Q: What does ML-r2SCAN give for a (10-10)-oriented surface of hexagonal CaNi2Ge in P6_3/mmc, hexagonal?
A: The WF is 3.8 eV.

Task: estimate the ML-r2SCAN result for a (1 2 1)-oriented surface of tetragonal In2Ga2BiSbTe4 in I4/m, tetragonal.
Answer: WF 4.5 eV

Q: What does ML-PBEsol give for the (110) surface of Ca3MgNi2 in C2/m?
A: The WF is 2.7 eV.

Q: What does ML-r2SCAN+rVV10 give for the (11-1) surface of MgTe5 in P2/m?
A: The WF is 5.0 eV.